Estimated by a model fitted to DFT

4H-SiC, substitutional Al on the C sublattice paired with O replacing a Si atom by estimated HSE06 (remark: shallow levels aren't counted) -> transition level above valence band (+2/+1) 0.37 eV
monoclinic ZrO2, substitutional P on the Zr sublattice next to a Si_Zr substitution by ML-predicted HSE06 (remark: shallow levels aren't counted) -> transition level for -3/-4 relative to the VBM 5.17 eV
monoclinic HfO2 (P21/c), Si substituting for Hf beside C in place of one Hf atom by surrogate HSE06 (remark: shallow levels aren't counted) -> location of ε(+3/+2) above the valence band edge 0.39 eV
silicon, Cl_Si-Se_Si complex by ML-estimated HSE06 (remark: shallow levels aren't counted) -> ε(+2/+1) referenced to the valence band edge 0.51 eV
α-quartz SiO2, As at an O site next to Ge at a Si site by ML-estimated HSE06 (remark: shallow levels aren't counted) -> thermodynamic charge transition level (0/-1) from the valence band 3.84 eV
α-Al2O3, complex of fluorine substituting for oxygen and a Sn_Al substitution by surrogate HSE06 (remark: shallow levels aren't counted) -> thermodynamic charge transition level (-2/-4) from the valence band 8.02 eV